At room temperature the ML-estimated polycrystalline Young's modulus of Cr0.97Fe0.03 is approximately 233 GPa.